Y6CoPt5 (Cmmm, no. 65) | ML-r2SCAN meta-GGA | Debye temperature (ΘD) 243 K
W2Sn3Ge (P1, no. 1) | ML-r2SCAN meta-GGA | Debye temperature (ΘD) 304 K
MnRh2Al8 (Immm, no. 71) | ML-r2SCAN meta-GGA | Debye temperature (ΘD) 524 K
ZrRhGe (Pnma, no. 62) | ML-r2SCAN meta-GGA | Debye temperature (ΘD) 406 K
Ba2IrSn6Al (R-3m) | ML-r2SCAN meta-GGA | Debye temperature (ΘD) 196 K
Mg2Sc3CrTe8 (R-3m) | ML-r2SCAN meta-GGA | Debye temperature (ΘD) 204 K
Sr2MgHAs2 (P-6m2, no. 187) | ML-r2SCAN meta-GGA | Debye temperature (ΘD) 316 K
Co5N2 (C2/m, no. 12) | ML-r2SCAN meta-GGA | Debye temperature (ΘD) 527 K